These calculated values have been blurred a little, so none is exact.

The value we adopt for the approximate HSE binding energy (positive if they attract) (between neutral defects) of the oxygen vacancy next to a silicon dopant on a lanthanum site (VO–SiLa) in hexagonal lanthanum sesquioxide (P-3m1, #164) is 0.51 eV.
Evaluating the binding energy (positive if they attract) (between neutral defects) for an yttrium dopant on a lanthanum site next to an yttrium dopant on a lanthanum site (YLa–YLa) in hexagonal lanthanum sesquioxide (P-3m1, #164) with approximate HSE gives 0.29 eV.
Turning to a tungsten dopant on a molybdenum site next to a phosphorus dopant on a sulfur site (WMo–PS) in molybdenite (moly disulfide) (P6_3/mmc, #194), the approximate HSE binding energy (positive if they attract) (between neutral defects) amounts to 0.1 eV.
Going by approximate HSE, the binding energy (positive if they attract) (between neutral defects) for an yttrium dopant on a hafnium site next to a gallium dopant on a hafnium site (YHf–GaHf) in ordered Hf0.5Zr0.5O2 (Pc, #7, alloy in an ordered configuration) (remark: the host may rearrange around Ga_Hf–Y_Hf(0)) should be about 0.69 eV.
Evaluating the binding energy (positive if they attract) (between neutral defects) for the nitrogen-vacancy (NV) center (VC–NC) in carbon (C) (Fd-3m, #227) with approximate HSE gives about 4.82 eV.
